Neural-network predictions (not calculations)

1. AsSeS glass (atomic ratio As:Se:S = 12:72:16): ML-DFT (r2SCAN) (remark: a learned potential made the glass) DC dielectric constant 8.1
2. Ge–Si–Al–Zn–O glass (14.5 at.% Ge, 8.7 at.% Si, 8 at.% Al, 5.1 at.% Zn and 63.6 at.% O): ML-DFT (r2SCAN) (remark: a learned potential made the glass) DC dielectric constant 6.78
3. FeNH glass (atomic ratio Fe:N:H = 53:12:35, ρ = 1.746 g/cm³): ML-DFT (r2SCAN) (remark: a learned potential made the glass) DC dielectric constant 11.2
4. Hf–B–Ti–O glass (28.2 at.% Hf, 3.7 at.% B, 2 at.% Ti and 66 at.% O): ML-DFT (r2SCAN) (remark: a learned potential made the glass) DC dielectric constant 17.9
5. Zr–Ta–Y–O glass (16.3 at.% Zr, 12.1 at.% Ta, 3.5 at.% Y and 68.1 at.% O): ML-DFT (r2SCAN) (remark: a learned potential made the glass) DC dielectric constant 21.6
6. Pb–Ge–Hf–O glass (29.3 at.% Pb, 7.3 at.% Ge, 6.5 at.% Hf and 56.9 at.% O): ML-DFT (r2SCAN) (remark: a learned potential made the glass) DC dielectric constant 19.0
7. B–Si–O–N glass (22.6 at.% B, 17.8 at.% Si, 39.9 at.% O and 19.7 at.% N): ML-DFT (r2SCAN) (remark: a learned potential made the glass) DC dielectric constant 4.37
8. Al–Nb–O glass (29.6 at.% Al, 7.4 at.% Nb and 63 at.% O): ML-DFT (r2SCAN) (remark: a learned potential made the glass) DC dielectric constant 11.4
9. Y–Al–O glass (32 at.% Y, 8 at.% Al and 60 at.% O): ML-DFT (r2SCAN) (remark: a learned potential made the glass) DC dielectric constant 16.7
10. Al–B–Zn–O glass (20.2 at.% Al, 17.8 at.% B, 2.4 at.% Zn and 59.5 at.% O): ML-DFT (r2SCAN) (remark: a learned potential made the glass) DC dielectric constant 6.46
11. GeTeSe glass (atomic ratio Ge:Te:Se = 59:20:21): ML-DFT (r2SCAN) (remark: a learned potential made the glass) DC dielectric constant 25.5
12. Al–Ta–O glass (21.1 at.% Al, 13.5 at.% Ta and 65.4 at.% O): ML-DFT (r2SCAN) (remark: a learned potential made the glass) DC dielectric constant 11.8
13. Bi–Nb–Ti–O glass (12.4 at.% Bi, 11.4 at.% Nb, 9.7 at.% Ti and 66.5 at.% O): ML-DFT (r2SCAN) (remark: a learned potential made the glass) DC dielectric constant 29.1
14. Si–Zr–O–N glass (33.8 at.% Si, 2.5 at.% Zr, 45.9 at.% O and 17.8 at.% N): ML-DFT (r2SCAN) (remark: a learned potential made the glass) DC dielectric constant 5.73
15. amorphous B47N40Ca13 oxide: ML-DFT (r2SCAN) (remark: a learned potential made the glass) DC dielectric constant 6.19
16. Zr–Sc–Si–Hf–O glass (18.7 at.% Zr, 8 at.% Sc, 4.9 at.% Si, 3.1 at.% Hf and 65.3 at.% O): ML-DFT (r2SCAN) (remark: a learned potential made the glass) DC dielectric constant 19.2
17. Zr–La–Al–O–N glass (20.4 at.% Zr, 11.8 at.% La, 7.1 at.% Al, 44.4 at.% O and 16.4 at.% N): ML-DFT (r2SCAN) (remark: a learned potential made the glass) DC dielectric constant 23.7
18. amorphous Si81Zr19 oxynitride with 50% N: ML-DFT (r2SCAN) (remark: a learned potential made the glass) DC dielectric constant 9.0
19. PbTeSe glass (atomic ratio Pb:Te:Se = 36:37:27): ML-DFT (r2SCAN) (remark: a learned potential made the glass) DC dielectric constant 33.8
20. La–Ta–Al–Si–O glass (25.6 at.% La, 6.3 at.% Ta, 3.3 at.% Al, 1.9 at.% Si and 62.9 at.% O): ML-DFT (r2SCAN) (remark: a learned potential made the glass) DC dielectric constant 22.4
21. Ti–Zr–Ta–O glass (11.1 at.% Ti, 10.4 at.% Zr, 10.1 at.% Ta and 68.4 at.% O): ML-DFT (r2SCAN) (remark: a learned potential made the glass) DC dielectric constant 23.5
22. amorphous Al80Si14Y6 oxynitride with 39% N: ML-DFT (r2SCAN) (remark: a learned potential made the glass) DC dielectric constant 9.7
23. Al–Si–Zr–O glass (14.3 at.% Al, 12.5 at.% Si, 8.9 at.% Zr and 64.3 at.% O): ML-DFT (r2SCAN) (remark: a learned potential made the glass) DC dielectric constant 9.0
24. Y–Al–O glass (31.2 at.% Y, 8.8 at.% Al and 60 at.% O): ML-DFT (r2SCAN) (remark: a learned potential made the glass) DC dielectric constant 16.5